Values estimated by a neural network (not simulated directly)

LiSc2Te4 in P4/mbm, Te migration by the interstitial mechanism, path: the easiest by ML-r2SCAN+rVV10 on a learned potential's paths => migration energy barrier 0.25 eV
dicalcium cuprate (Ca2CuO3) in Immm, O vacancy diffusion, ion charge: -2, path: the easiest by ML-r2SCAN on a learned potential's paths => migration energy barrier 1.11 eV
niobium iron silicide (Nb4FeSi) in I422, Si_i diffusion, path: the easiest by ML-r2SCAN on a learned potential's paths => migration energy barrier 1.24 eV
magnesium palladium antimonide (MgPd2Sb) in P4/mmm, Pd vacancy diffusion, path: the easiest by ML-r2SCAN on a learned potential's paths => migration energy barrier 0.69 eV
LaMg2Cu9 in R-3m, Cu migration by the interstitial mechanism, path: the easiest by ML-r2SCAN on a learned potential's paths => migration energy barrier 0.22 eV
pyrochlore lanthanum stannate, La vacancy diffusion, ion charge: 3, path: the easiest by ML-r2SCAN on a learned potential's paths => migration energy barrier 2.91 eV
Na2Bi2(SeO3)3F2 in Cm, F vacancy diffusion, ion charge: -1, path: the easiest by ML-r2SCAN on a learned potential's paths => migration energy barrier 0.51 eV
calcium titanium oxide (Ca2Ti3O8) in P4/m, Ca vacancy diffusion, ion charge: 2, path: the easiest by ML-r2SCAN+rVV10 on a learned potential's paths => migration energy barrier 1.33 eV
aluminum arsenide (AlAs) in F-43m, Al_i diffusion, ion charge: 3, path: the easiest by ML-r2SCAN on a learned potential's paths => migration energy barrier 1.19 eV
Rb2In2(SeO3)3F2 in Cm, F_i diffusion, ion charge: -1, path: the easiest by ML-r2SCAN on a learned potential's paths => migration energy barrier 0.34 eV
holmium titanium tantalum oxide (HoTiTaO6) in P2_1/c, O_i diffusion, path: the easiest by ML-HSE06 on a learned potential's paths => migration energy barrier 0.98 eV
rubidium lutetium sulfide (RbLuS2) in R-3m, S vacancy diffusion, ion charge: -2, path: the easiest by ML-r2SCAN+rVV10 on a learned potential's paths => migration energy barrier 1.46 eV
tantalum niobium carbide (TaNb3C4) in Pm-3m, C_i diffusion, path: the easiest by ML-r2SCAN on a learned potential's paths => migration energy barrier 0.66 eV
Be3WN4 in Pmn21, Be migration by the interstitial mechanism, charge: 2, path: the easiest by ML-HSE06 on a learned potential's paths => migration energy barrier 0.82 eV
SrTiO3 in Pnma, Sr migration by the vacancy mechanism, charge: 2, path: the easiest by ML-r2SCAN on a learned potential's paths => migration energy barrier 3.67 eV
iridium lead oxide (IrPbO4) in I4_1/a, Ir vacancy diffusion, ion charge: 3, path: the easiest by ML-HSE06 on a learned potential's paths => migration energy barrier 2.45 eV
sodium titanium oxide (Na2Ti5O11) in C2/m, Na vacancy diffusion, ion charge: 3, path: the easiest by ML-HSE06 on a learned potential's paths => migration energy barrier 0.74 eV
La2SbTe in P4/mmm, La migration by the interstitial mechanism, path: the easiest by ML-r2SCAN+rVV10 on a learned potential's paths => migration energy barrier 0.49 eV
AgAlTe2 in I-42d, Ag migration by the vacancy mechanism, charge: 1, path: the easiest by ML-r2SCAN on a learned potential's paths => migration energy barrier 0.51 eV
rhodium germanide (Rh2Ge5) in R-3m, Ge vacancy diffusion, path: the easiest by ML-r2SCAN on a learned potential's paths => migration energy barrier 0.43 eV
Al4SbAs3 in P-43m, Al_i diffusion, ion charge: 3, path: the easiest by ML-r2SCAN+rVV10 on a learned potential's paths => migration energy barrier 0.82 eV
SrGe4O9 in P321, Sr migration by the interstitial mechanism, charge: 2, path: the easiest by ML-HSE06 on a learned potential's paths => migration energy barrier 0.97 eV
YPS4 in I41/acd, S migration by the vacancy mechanism, charge: -2, path: the easiest by ML-HSE06 on a learned potential's paths => migration energy barrier 0.90 eV
scandium tin nitride (Sc3SnN) in Pm-3m, Sc vacancy diffusion, path: the easiest by ML-r2SCAN on a learned potential's paths => migration energy barrier 1.50 eV